Q: What does an ML model of the study of a defect (r2SCAN, against HSE06's band edges, with one trapped carrier's self-interaction removed) give for a C dopant on a Si site in ordered Ge0.75Si2.25N4 (P-6, no. 174) (remark: further charges may be stable)?
A: The defect's formation energy in mid-gap, under the growth that favours it is 3.64 eV.

Q: What does ML-DFT-r2SCAN give for melt-quenched amorphous Si0.68Sr0.32O1.1N0.387 (remark: a learned potential made the glass)?
A: The formation energy is -2.54 eV/atom.